Estimates, from a fitted model

Columns: ML-estimated high-frequency relative permittivity; ML-estimated band gap energy [electron volts]; ML-estimated highest zone-centre phonon frequency [cm⁻¹]; ML-estimated atomic volume [Å³ per atom]; ML-estimated heat conductivity [W/m·K]
ScNO4 (No. 152): 2.9, 4.36, 1431, 12.4, 3.5
LaSeBr: 5.5, 2.88, 204, 30, 1.0
RbFe(WO4)2: 3.5, 2.52, 1010, 17.2, 2.4
FeZrF6 (No. 71): 2.0, 3.46, 637, 16.5, 2.0
CaNi3Ti4O12: 5.6, 2.25, 773, 10.1, 2.9
Li3Er2Br9 (No. 167): 3.3, 5.26, 256, 27, 0.67
Tl2ZnF4: 3.3, 4.27, 425, 17.0, 0.8
In0.13Ga0.0207Al0.64B0.2093N: 4.4, 4.44, 1009, 10.3, 7.3